Machine-learning estimates, not calculations

1. Si, migration of the tungsten interstitial, neutral charge state: surrogate r2SCAN meta-GGA migration barrier 1.91 eV
2. Ge, defect pair of an interstitial copper atom and tellurium on a lattice site: ML-estimated HSE06 hybrid DFT binding energy (positive if they attract) (Fermi level at the conduction band's bottom) 0.01 eV
3. wurtzite ZnO (space group P63mc), interstitial Co next to interstitial Li: ML-HSE06 hybrid DFT binding energy (positive if they attract) (Fermi level at mid-gap) -0.4 eV
4. rhombohedral YOF, migration of the beryllium interstitial, 2+ charge state: ML-HSE06 hybrid DFT migration barrier 1.13 eV
5. baddeleyite-type HfO2, defect pair of an interstitial sodium atom and an interstitial lithium atom: ML-HSE06 hybrid DFT (remark: shallow levels aren't counted) transition level above valence band (+2/0) 5.06 eV
6. AlN, defect pair of a zirconium atom occupying an aluminum lattice site and a phosphorus atom occupying an aluminum lattice site: ML-estimated HSE06 hybrid DFT binding energy (positive if they attract) (P_Al(0) + Zr_Al(+1) → P_Al–Zr_Al(+1)) 0.91 eV
7. InGaZnO4 (space group P2/m), Na on In's site next to S on O's site, an ordered alloy: ML-predicted HSE06 hybrid DFT (remark: shallow levels aren't counted) transition level above valence band (0/-2) 1.99 eV
8. zircon-type HfSiO4, defect pair of a chlorine atom occupying an oxygen lattice site and a chlorine atom occupying an oxygen lattice site: surrogate HSE06 hybrid DFT binding energy (positive if they attract) (between neutral defects) 1.96 eV
9. 3C-SiC, defect pair of a vacant silicon site and a bromine atom occupying a silicon lattice site: surrogate HSE06 hybrid DFT (remark: shallow levels aren't counted) transition level above valence band (+1/0) 1.36 eV
10. Ag (space group Fm-3m), Be migration by the vacancy mechanism, fcc, on Ag's site, paired with a vacancy of Ag: estimated r2SCAN meta-GGA migration barrier 0.48 eV
11. diamond (C), defect pair of an interstitial vanadium atom and an interstitial hydrogen atom: ML-predicted HSE06 hybrid DFT binding energy (positive if they attract) (Fermi level at the conduction band's bottom) 1.6 eV
12. corundum Al2O3, migration of the platinum interstitial, 4+ charge state: estimated r2SCAN meta-GGA migration barrier 4.39 eV
13. rutile TiO2, migration of the chromium interstitial, 2+ charge state: ML-estimated r2SCAN meta-GGA migration barrier 1.42 eV
14. bixbyite In2O3 (space group Ia-3), defect pair of an interstitial manganese atom and a silicon atom occupying an oxygen lattice site: surrogate HSE06 hybrid DFT binding energy (positive if they attract) (Si_O(0) + Mn_i(+2) → Si_O–Mn_i(+2)) 1.47 eV
15. tetragonal SnO, defect pair of a titanium atom occupying a tin lattice site and a carbon atom occupying an oxygen lattice site: ML-estimated HSE06 hybrid DFT binding energy (positive if they attract) (Fermi level at mid-gap) 0.07 eV
16. CdTe, Va_Te-mediated F_Te diffusion, 1- charge state: surrogate HSE06 hybrid DFT migration barrier 1.76 eV
17. ZnSe, migration of the scandium interstitial, 1+ charge state: estimated r2SCAN meta-GGA migration barrier 1.08 eV
18. zinc-blende BAs, Va_B-mediated Re_B diffusion, 2+ charge state: ML-r2SCAN meta-GGA migration barrier 3.71 eV
19. alpha-quartz SiO2 (space group P3221), C on Si's site next to interstitial Be: ML-HSE06 hybrid DFT (remark: shallow levels aren't counted) transition level above valence band (0/-2) 7.31 eV
20. ZrSiO4 (space group I4_1/amd), defect pair of a manganese atom occupying a silicon lattice site and a silver atom occupying a silicon lattice site: ML-predicted HSE06 hybrid DFT (remark: shallow levels aren't counted) transition level above valence band (-1/-2) 2.41 eV
21. HfZrO4 (space group Pc), defect pair of an oxygen interstitial and a tantalum atom occupying a zirconium lattice site, ordered mixed crystal: surrogate HSE06 hybrid DFT binding energy (positive if they attract) (Ta_Zr(0) + O_i(-2) → Ta_Zr–O_i(-2)) 0.19 eV
22. h-BN (space group P6_3/mmc), defect pair of an interstitial lithium atom and a carbon atom occupying a boron lattice site: ML-HSE06 hybrid DFT (remark: shallow levels aren't counted) transition level above valence band (0/-1) 5.23 eV
23. Si2N2O (space group Cmc2_1), defect pair of an interstitial vanadium atom and an interstitial lithium atom: surrogate HSE06 hybrid DFT binding energy (positive if they attract) (Li_i(-1) + vanadium_i(0) → Li_i–vanadium_i(-1)) 1.05 eV
24. MgO, defect pair of an interstitial potassium atom and an interstitial hydrogen atom: ML-predicted HSE06 hybrid DFT binding energy (positive if they attract) (H_i(+1) + K_i(+1) → H_i–K_i(+2)) -0.19 eV